Learned estimates of DFT results.

At the ML-r²SCAN+rVV10 level, amorphous Ge63K21Hf16 oxide (remark: a learned potential made the glass) shows a formation energy of -2.17 eV/atom. At the ML-r²SCAN+rVV10 level, monolayer MoSSe (Se side down) on Td-WTe2 shows a unrelaxed work of separation of 0.26 J/m². According to ML-r²SCAN with HSE06 band edges, Ge on N's site in Ge3N4 (space group Cm) (remark: further charges may be stable) has a transition level above valence band (+1/0) of 1.91 eV. According to ML-r²SCAN+rVV10, Zn2NF (space group I41/amd) has a mean lattice thermal conductivity with one isotope of each element at 300 K by the Boltzmann equation in r2SCAN of 4.8 W/(m K). At the ML-r²SCAN+rVV10 level, an YGe(001)/CsAgO(100) junction (remark: this method failed a lab check) shows a work of separation of 1.09 J/m². According to ML-r²SCAN, a Va_{Cs} (q = 0) center in Li2CsSb (space group Pmmn) (Cs-rich) has a formation energy of 1.90 eV. According to ML-HSE06 + SOC, the Hg0.4375Cd0.5625Te/Cd0.9375Mg0.0625Te heterojunction, strained to InAs (001) (remark: this method failed a lab check) has a hole barrier from the first layer into the second of 0.28 eV. According to ML-r²SCAN+rVV10 with HSE06 band edges, a K_{Ba} center in Bi4Mg5Ba (space group P-3m1) (in the growth that favours it most) (remark: further charges may be stable) has a formation energy with Fermi level in mid gap of -0.09 eV. According to ML-HSE06 on a learned potential's paths, H vacancy migration in C4H8N2O3 (space group P2_1) (ion charge: 3, path: the easiest) has a migration barrier of 0.56 eV. According to ML-r²SCAN, quasi-harmonic to first order, CaRuRhSi2 (space group I-4m2) has a mean linear thermal expansion at 300 K by r2SCAN of 8.4 10⁻⁶/K. At the ML-r²SCAN with HSE06 band edges level, ScRh on 3C-SiC(001) (remark: this method failed a lab check) shows an electron barrier of 0.45 eV. At the ML-r²SCAN level, CuGeAsPt (space group Cmcm) shows a resistivity at 300 K of 30.9 μΩ cm. According to ML-HSE06 + SOC, AlAs/In0.625Al0.25Ga0.125P on Ge(110) (remark: this method failed a lab check) has a hole barrier from the first layer into the second of 0.00 eV. At the ML-r²SCAN with hybrid band edges level, amorphous Ba0.8Hf0.2O1.2 on GaN (remark: a learned potential made the glass; this method failed a lab check) shows an electron barrier of 1.17 eV. At the ML-r²SCAN+rVV10 with HSE06 band edges level, Fm-3m Cu(111) on I-43d Th3Sb4(110) (remark: this method failed a lab check) shows an electron barrier of -0.18 eV. At the ML-r²SCAN+rVV10 level, 2L-BiSbTe3 (remark: this method failed a lab check) shows a work of separation of 0.308 J/m². According to ML-HSE, BeZn2S3 (space group Cmc2_1) has an electronic permittivity of 5.11. At the ML-r²SCAN with HSE06 band edges level, S on As's site in Ti2Ir2BiAs (space group Pm) (in the growth that favours it most) (remark: further charges may be stable) shows a formation energy with Fermi level in mid gap of 2.10 eV. At the ML-r²SCAN level, NbCrAlO7 (space group P-3) shows an electronic permittivity by r2SCAN of 4.11. According to ML-r²SCAN, a dilute P solute in Si (space group Im-3m) has a heat of solution from its element of 0.18 eV. At the ML-r²SCAN level, VTaScAsO9 (space group P-1) (at 300 K) shows an isotopically pure lattice thermal conductivity of 4.5 W/(m K). According to ML-r²SCAN+rVV10, amorphous Ge52Si18Se30 (remark: a learned potential made the glass) has a density of 4.49 g/cm³. At the ML-r²SCAN+rVV10 level, a (010)-oriented ZnPbTl2Br6 surface (space group P1) shows a surface energy of 0.21 J/m². According to ML-r²SCAN, amorphous Mg45Si46La9 oxide (remark: a learned potential made the glass) has a formation energy of -3.03 eV/atom. At the ML-r²SCAN+rVV10 level, C8H16N2O6 (space group P21/c) shows a bulk modulus of 19.5 GPa. According to ML-r²SCAN+U, a (0001)-oriented PdNi3Tl4O14 surface (space group R-3m) has a surface energy of 1.24 J/m². According to ML-r²SCAN, an amorphous SiO2/HfO2 gate stack with 50% Be–50% Sr oxide dipole layer (remark: a learned potential made the glass; this method failed a lab check; the HfO2 is largely crystalline) has a threshold shift of -0.661 V. According to ML-r²SCAN+rVV10, P63/mmc Sm(0001) on Cmc21 Al4CO4(110) (remark: this method failed a lab check) has a work of separation of 1.85 J/m². At the ML-r²SCAN level, Ti2ZnNiRh2 (space group P4/mmm) shows a shear modulus of 63 GPa. According to ML-r²SCAN+rVV10, a zinc aluminum selenide (100)/antimony(0001) junction, lattice match 2 (remark: this method failed a lab check) has a work of separation of 0.18 J/m². According to ML-r²SCAN with HSE06 band edges, an As_{O} center in magnesium metaphosphate (MgP2O6) (space group C2/c) (remark: further charges may be stable) has a transition level above valence band (0/-1) of 4.13 eV. According to ML-HSE, SnAlInO5 (space group Pbam) has an estimated band gap of 3.64 eV.